Rough figures, taken from calculations and perturbed at random

wurtzite GaN (P63mc), Mn on Ga's site next to a vacancy of N by approximate HSE06 hybrid DFT => pairing energy ($\mathrm{Mn_{Ga}}^{0}$ + $\mathrm{V_{N}}^{+}$ → ($\mathrm{Mn_{Ga}}$–$\mathrm{V_{N}}$)$^{+}$, energy cost of separating the pair) 0.67 eV
diamond-cubic Ge, $\mathrm{Ga_{Ge}}$–$\mathrm{S_{Ge}}$ by approximate HSE06 hybrid DFT => pairing energy ($\mathrm{Ga_{Ge}}^{-}$ + $\mathrm{S_{Ge}}^{+}$ → ($\mathrm{Ga_{Ge}}$–$\mathrm{S_{Ge}}$)$^{0}$, energy cost of separating the pair) 0.76 eV
rutile GeO$_{2}$, $\mathrm{Ga_{Ge}}$–$\mathrm{Si_{Ge}}$ by approximate HSE06 hybrid DFT => pairing energy ($\mathrm{Ga_{Ge}}^{-}$ + $\mathrm{Si_{Ge}}^{0}$ → ($\mathrm{Ga_{Ge}}$–$\mathrm{Si_{Ge}}$)$^{-}$, energy cost of separating the pair) 0.32 eV
β-Si$_{3}$N$_{4}$, $\mathrm{Hf_{Si}}$–$\mathrm{Hf_{Si}}$ by approximate HSE06 hybrid DFT => pairing energy (Fermi level at the valence band maximum, energy cost of separating the pair) 0.01 eV
alpha-quartz SiO$_{2}$, $\mathrm{P_{Si}}$–$\mathrm{V_{Si}}$ by approximate HSE06 hybrid DFT (remark: P_Si–v_Si(-1) has rearranged away from the named sites; the host may rearrange around P_Si–v_Si(-1); the host may rearrange around v_Si(-2)) => pairing energy ($\mathrm{P_{Si}}^{+}$ + $\mathrm{V_{Si}}^{2-}$ → ($\mathrm{P_{Si}}$–$\mathrm{V_{Si}}$)$^{-}$, energy cost of separating the pair) 3.59 eV
HfSiO4 (I41/amd), Si on Hf's site next to a vacancy of O by approximate HSE06 hybrid DFT => pairing energy ($\mathrm{Si_{Hf}}^{-}$ + $\mathrm{V_{O}}^{0}$ → ($\mathrm{Si_{Hf}}$–$\mathrm{V_{O}}$)$^{-}$, energy cost of separating the pair) 0.98 eV
polar orthorhombic HfO$_{2}$ (Pca2$_{1}$), $\mathrm{F_{O}}$–$\mathrm{O_{i}}$ by approximate HSE06 hybrid DFT (remark: the host may rearrange around F_O–O_i(-3)) => pairing energy ($\mathrm{F_{O}}^{-}$ + $\mathrm{O_{i}}^{2-}$ → ($\mathrm{F_{O}}$–$\mathrm{O_{i}}$)$^{3-}$, energy cost of separating the pair) 1.51 eV
monoclinic Ga$_{2}$O$_{3}$, $\mathrm{F_{O}}$–$\mathrm{O_{i}}$ by approximate HSE06 hybrid DFT (remark: the host may rearrange around F_O–O_i(+1)) => pairing energy ($\mathrm{F_{O}}^{+}$ + $\mathrm{O_{i}}^{0}$ → ($\mathrm{F_{O}}$–$\mathrm{O_{i}}$)$^{+}$, energy cost of separating the pair) 0.62 eV
alpha-Al$_{2}$O$_{3}$ (R$\bar{3}$c), $\mathrm{N_{O}}$–$\mathrm{Zr_{Al}}$ by approximate HSE06 hybrid DFT => pairing energy (Fermi level in the middle of the gap, energy cost of separating the pair) 1.12 eV
2H-MoS2 (P63/mmc), F on S's site next to a vacancy of Mo by approximate HSE06 hybrid DFT => pairing energy (neutral pair from neutral constituents, energy cost of separating the pair) 2.18 eV
bixbyite In2O3 (Ia-3), Al on In's site next to Zr on In's site by approximate HSE06 hybrid DFT => pairing energy ($\mathrm{Al_{In}}^{0}$ + $\mathrm{Zr_{In}}^{+}$ → ($\mathrm{Al_{In}}$–$\mathrm{Zr_{In}}$)$^{+}$, energy cost of separating the pair) -0.17 eV
sinoite (Si$_{2}$N$_{2}$O), $\mathrm{B_{Si}}$–$\mathrm{V_{N}}$ by approximate HSE06 hybrid DFT (remark: B_Si–v_N can rearrange into a lower defect; v_N can rearrange into a lower defect) => pairing energy ($\mathrm{B_{Si}}^{-}$ + $\mathrm{V_{N}}^{+}$ → ($\mathrm{B_{Si}}$–$\mathrm{V_{N}}$)$^{0}$, energy cost of separating the pair) 2.82 eV
wurtzite ZnO (P6$_{3}$mc), $\mathrm{Ag_{Zn}}$–$\mathrm{Al_{Zn}}$ by approximate HSE06 hybrid DFT => pairing energy (neutral pair from neutral constituents, energy cost of separating the pair) 1.52 eV
zinc blende GaAs, $\mathrm{Ga_{As}}$–$\mathrm{N_{As}}$ by approximate HSE06 hybrid DFT => pairing energy (Fermi level at the conduction band minimum, energy cost of separating the pair) 0.28 eV
4H-SiC, $\mathrm{C_{Si}}$–$\mathrm{Ti_{Si}}$ by approximate HSE06 hybrid DFT => pairing energy (neutral pair from neutral constituents, energy cost of separating the pair) -0.07 eV
diamond cubic Si (Fd$\bar{3}$m), $\mathrm{Se_{Si}}$–$\mathrm{H_{i}}$ by approximate HSE06 hybrid DFT => pairing energy (Fermi level in the middle of the gap, energy cost of separating the pair) 1.31 eV
hexagonal La2O3 (P-3m1), Ge on La's site next to N on O's site by approximate HSE06 hybrid DFT (remark: the host may rearrange around N_O(+1)) => pairing energy ($\mathrm{Ge_{La}}^{+}$ + $\mathrm{N_{O}}^{+}$ → ($\mathrm{Ge_{La}}$–$\mathrm{N_{O}}$)$^{2+}$, energy cost of separating the pair) 1.1 eV
antiferrodistortive SrTiO$_{3}$, $\mathrm{Al_{Ti}}$–$\mathrm{Na_{Sr}}$ by approximate HSE06 hybrid DFT (remark: sensitive to the host's soft mode; the perfect host can distort, which the reference lacks) => pairing energy ($\mathrm{Al_{Ti}}^{-}$ + $\mathrm{Na_{Sr}}^{-}$ → ($\mathrm{Al_{Ti}}$–$\mathrm{Na_{Sr}}$)$^{2-}$, energy cost of separating the pair) 0.01 eV
wurtzite AlN (P63mc), Sc on Al's site next to Sc on Al's site by approximate HSE06 hybrid DFT => pairing energy ($\mathrm{Sc_{Al}}^{0}$ + $\mathrm{Sc_{Al}}^{0}$ + e⁻ → ($\mathrm{Sc_{Al}}$–$\mathrm{Sc_{Al}}$)$^{-}$, energy cost of separating the pair) 0.79 eV
ordered Hf$_{0.5}$Zr$_{0.5}$O$_{2}$ (Pc), $\mathrm{C_{O}}$–$\mathrm{Sc_{Hf}}$, atomically ordered alloy by approximate HSE06 hybrid DFT => pairing energy ($\mathrm{C_{O}}^{2-}$ + $\mathrm{Sc_{Hf}}^{-}$ → ($\mathrm{C_{O}}$–$\mathrm{Sc_{Hf}}$)$^{3-}$, energy cost of separating the pair) -0.51 eV
baddeleyite (ZrO$_{2}$), $\mathrm{Hf_{Zr}}$–$\mathrm{Hf_{Zr}}$ by approximate HSE06 hybrid DFT => pairing energy (Fermi level at the host's own trapped hole's level, energy cost of separating the pair) 0.06 eV
InGaZnO4 (P2/m), Hf on In's site next to a vacancy of O, an ordered alloy by approximate HSE06 hybrid DFT => pairing energy ($\mathrm{Hf_{In}}^{+}$ + $\mathrm{V_{O}}^{0}$ → ($\mathrm{Hf_{In}}$–$\mathrm{V_{O}}$)$^{+}$, energy cost of separating the pair) -0.31 eV
2H-WSe$_{2}$, $\mathrm{Cl_{Se}}$–$\mathrm{Cl_{Se}}$ by approximate HSE06 hybrid DFT (remark: Cl_Se–Cl_Se(+2) has its parts in two layers) => pairing energy ($\mathrm{Cl_{Se}}^{+}$ + $\mathrm{Cl_{Se}}^{+}$ → ($\mathrm{Cl_{Se}}$–$\mathrm{Cl_{Se}}$)$^{2+}$, energy cost of separating the pair) 0.1 eV
h-BN (P6$_{3}$/mmc), $\mathrm{B_{N}}$–$\mathrm{Be_{B}}$ by approximate HSE06 hybrid DFT (remark: B_N–Be_B(+1) may not be converged; B_N(+1) may not be converged) => pairing energy ($\mathrm{B_{N}}^{+}$ + $\mathrm{Be_{B}}^{0}$ → ($\mathrm{B_{N}}$–$\mathrm{Be_{B}}$)$^{+}$, energy cost of separating the pair) 3.53 eV